{"compound": "CsGdBeS3", "space_group": "P-6m2", "system": "at 300 K", "method": "ML-r2SCAN+rVV10", "lattice contribution to thermal conductivity in the isotopically pure limit [W/(m K)]": 2.86}
{"compound": "Ba2Bi2O2S3", "space_group": "C2/m, monoclinic", "system": "300 K", "method": "ML-r2SCAN+rVV10", "lattice contribution to thermal conductivity in the isotopically pure limit [W/(m K)]": 1.81}
{"compound": "Fe3O3(AsO4)", "space_group": "I213", "system": "at 300 K", "method": "ML-r²SCAN", "lattice contribution to thermal conductivity in the isotopically pure limit [W/(m K)]": 4.2}
{"compound": "Ac2N2S", "space_group": "C2/c", "system": "at 300 K", "method": "ML-r²SCAN", "lattice contribution to thermal conductivity in the isotopically pure limit [W/(m K)]": 3.3}
{"compound": "PtN2O7", "space_group": "P21/c, monoclinic", "system": "300 K", "method": "ML-r²SCAN", "lattice contribution to thermal conductivity in the isotopically pure limit [W/(m K)]": 2.40}
{"compound": "SnO(SeO3)", "space_group": "Pc", "system": "temperature: 300", "method": "ML-r²SCAN", "average lattice thermal conductivity κ_L at 300 K without isotope scattering (Boltzmann transport equation, r2SCAN) [W/(m K)]": 3.5}
{"compound": "Sc2ZnSe4", "space_group": "Fd-3m, cubic", "system": "300 K", "method": "ML-r2SCAN+rVV10", "lattice contribution to thermal conductivity in the isotopically pure limit [W/(m K)]": 6.5}
{"compound": "Li2CdGeO4", "space_group": "P4/ncc, tetragonal", "system": "300 K", "method": "ML-r²SCAN", "lattice contribution to thermal conductivity in the isotopically pure limit [W/(m K)]": 5.8}